Predictions of a model fitted to DFT for materials that may not exist (not first-principles results)

crystal  space group  system  theory  remark  result
Zn7CoSe8  F-43m  -  ML-DFT-HSE06  -  estimated bandgap energy 2.57 eV
Bi4 Cu1 P3 Sb3  Pbam  -  ML-r2SCAN+rVV10  -  ΔE_f 0.06 eV atom⁻¹
Gd1 La1 O4 Rb2  P-3m1  -  ML-DFT-HSE06  -  estimated bandgap energy 4.81 eV
bismuth oxyiodide monolayer on a ruthenium aluminide (110) electrode  -  -  ML-r2SCAN+rVV10  -  W_ad (unrelaxed) 0.70 J/m^2
Cs18 O36 Sb12 Sm5 Ti1  C2/m  -  ML-DFT-HSE06  -  ΔE_f -1.93 eV atom⁻¹
Cu host with Re solute at T = 750 K  -  -  ML-DFT-r2SCAN  -  segregation free energy at grain boundaries (ΔF_seg) -0.26 eV
amorphous Al72Ti23La5 oxide  -  -  ML-DFT-r2SCAN  a learned potential made the glass  static dielectric constant 13.1
AgMg (110) in contact with Pd-ended PdCoO2 (0001) (delafossite type)  -  -  ML-r2SCAN+rVV10  this method failed a lab check  interface separation energy 4.10 J/m^2
As1 K1 Pd1 S4  I4/mcm  -  ML-r2SCAN+rVV10  without LO-TO splitting  ω_max(Γ) 458 cm-1
As1 Eu2 I1  R-3m  -  ML-r2SCAN+rVV10  -  bulk modulus B_0 34.1 GPa
CeNi2As2  P-31m  (0001) surface  ML-DFT-r2SCAN  -  γ_surf 1.15 J/m^2
c-BN (001) contacted by Mg2Au  -  -  ML-DFT-r2SCAN  -  specific interfacial energy 3.66 J/m^2
ordered Sb2Se0.75S2.25  P-1  (001)-oriented surface, from the bulk band edges  ML-DFT-HSE06  -  VBM depth below vacuum 5.75 eV
largely disordered Cd3Al on amorphous HfO2 with 7 O/nm² between them  -  -  ML-DFT-r2SCAN  a learned potential made the glass; this method failed a lab check  effective work function (EWF) 4.36 eV
In0.1875Al0.75Ga0.0625As/In0.0625Al0.375Ga0.5625As (substrate: GaAs(001))  -  -  ML-HSE06 + SOC  this method failed a lab check  CBM of In0.0625Al0.375Ga0.5625As relative to In0.1875Al0.75Ga0.0625As 0.08 eV
Au5 Ge1 Si1  P4/mmm  -  ML-DFT-r2SCAN  -  ħω_p 6.22 eV
indium arsenide/Al0.5Ga0.5As0.5Sb0.5 (substrate: InP(001))  -  -  ML-HSE06 + SOC  this method failed a lab check  CBM of Al0.5Ga0.5As0.5Sb0.5 relative to InAs 1.15 eV
As2 Ba2 S5  Pca21  -  ML-r2SCAN+rVV10  -  m_e* 0.60 m_0
Mo4 Na4 O16 Pu1  P-1  -  ML-DFT-r2SCAN  -  ion-clamped dielectric constant (r²SCAN) 3.33
amorphous SiO2/HfO2 with an oxide layer of 75% W and 25% Sn  -  -  ML-DFT-r2SCAN  a learned potential made the glass; this method failed a lab check; the HfO2 is largely crystalline  V_t shift -0.245 V
Ba2SiAs2F13  Pccn  -  ML-DFT-r2SCAN  -  m_e* 10.1 m_0
SrTaV3Cu2N8O3  P-3m1  -  ML-r2SCAN+U  -  bulk modulus B_0 131 GPa
amorphous Zr34Si33Al33 oxynitride with 17% N  -  -  ML-r2SCAN+rVV10  a learned potential made the glass  formation energy relative to the pure elements -2.91 eV atom⁻¹
Bi3MoO6Cl3  C2/m  -  ML-PBEsol+U  without LO-TO splitting  ω_max(Γ) 835 cm-1